Machine-learning estimates, not calculations

{"formula": "anatase titanium dioxide", "case": "iron–nitrogen defect pair (Fe_i–N_i)", "xc": "ML-hybrid DFT (HSE06)", "association energy (Fe_i^{3+} + N_i^{2+} → (Fe_i-N_i)^{5+}, > 0 is attractive) [eV]": -0.34}
{"formula": "monoclinic InGaZnO4 (IGZO)", "sg": "#10", "case": "lanthanum–vacancy defect pair (La_Zn–V_O), alloy with ordered site occupancy", "xc": "surrogate hybrid DFT (HSE06)", "remark": "shallow levels aren't counted", "(+/3+) defect level above the top of the valence band [eV]": 2.18}
{"formula": "HfZrO4", "sg": "Pc", "case": "Ge on Hf's site next to Sr on Hf's site, an ordered alloy", "xc": "surrogate hybrid DFT (HSE06)", "association energy (Ge_Hf^{0} + Sr_Hf^{+} → (Ge_Hf-Sr_Hf)^{+}, > 0 is attractive) [eV]": 1.05}
{"formula": "2H-WSe2", "sg": "P63/mmc", "case": "Hf on W's site next to interstitial O", "xc": "ML-estimated hybrid DFT (HSE06)", "association energy (Hf_W^{0} + O_i^{0} → (Hf_W-O_i)^{0}, > 0 is attractive) [eV]": 0.63}